Rough figures, taken from calculations and perturbed at random

Within approximate HSE06, the Mg_Ga substitutional defect directly beside Li at a site normally held by Ga in wurtzite GaN (space group P63mc) is found to have a ε(-2/-3) − E_V of 2.65 eV. The nearest-neighbour pair of a vacancy left by a missing Ga atom and a single N atom replacing O in InGaZnO4 (space group P2/m) (an ordered alloy) was studied in approximate HSE06 (remark: the host may rearrange around N_O–v_Ga(0)), where its 0/-3 ionization level above the VBM equals 2.72 eV. Germanium in place of one carbon atom next to phosphorus on the carbon site in diamond was studied in approximate HSE06, where its +1/0 thermodynamic level (from VBM) equals 4.82 eV.